compound & symmetry & case & functional & remark & result \\
\hline
MgSb2O6(100) with a Ni3Sn4(100) overlayer & - & - & ML-r2SCAN+rVV10 & this method failed a lab check & work of separation W_sep 1.8 J/m² \\
Ba3Nb2O8(01-12) with a CoSi2(110) overlayer & - & - & ML-r2SCAN+rVV10 & this method failed a lab check & work of separation W_sep 1.0 J/m² \\
AlO6PaSr2 & R3 & - & ML-DFT-r2SCAN & - & formation energy from the elements -3.5 eV atom⁻¹ \\
AsMgPSn & I212121 & interstitial sodium atom (Na(i)) & an ML model of the study of a defect (r2SCAN+rVV10, against HSE06's band edges) & further charges may be stable & ΔH_f of the defect at E_F = E_VBM + E_g/2 in its most favorable growth limit 0.9 eV \\
amorphous Ge78Ba22 oxide & - & - & ML-r2SCAN+rVV10 & a learned potential made the glass & E-modulus 52 GPa \\
Ir6Mg5Si & Immm & - & ML-DFT-r2SCAN & - & formation energy from the elements -0.5 eV atom⁻¹ \\
InGa3(BO3)4 & R-3 & - & ML-r2SCAN+rVV10 & - & m_e* 0.5 m_e \\
glassy S0.58As0.33Ga0.09 & - & - & an ML model of a learned potential & - & mass density ρ_m 3.1 g/cm3 \\
Fe(110) in contact with TeO2(101) & - & - & ML-r2SCAN+rVV10 & this method failed a lab check & work of separation W_sep 2.0 J/m² \\
LuCo(CO3)2 & R-3 & - & ML-r2SCAN+U & - & m_e* 10 m_e \\
AlN(10-10) on a BaAgSb(10-12) substrate & - & - & ML-r2SCAN+rVV10 with HSE06 band edges & - & barrier height for holes going from AlN to BaAgSb -3.1 eV \\
AgMg(110) in contact with rutile-type TiO2(101) & - & - & ML-r2SCAN+rVV10 & this method failed a lab check & work of separation W_sep 1.4 J/m² \\
CaCN2(01-12) on a Ca2Sn(001) substrate & - & - & ML-r2SCAN+rVV10 with HSE06 band edges & - & barrier height for holes going from CaCN2 to Ca2Sn -3.6 eV \\
strontium diazide (Sr(N3)2) & Fddd & nitrogen vacancy (VN) & ML-DD-RSH-CAM & further charges may be stable & (+1/0) donor level above the valence band 4.9 eV \\
As6CoO24Pt5 & P1 & - & ML-r2SCAN+U & - & effective mass (holes) 13 m_e \\
InP/Ge on Ge(110) & - & - & ML-HSE06 + SOC & this method failed a lab check & barrier height for electrons going from InP to Ge 0.0 eV \\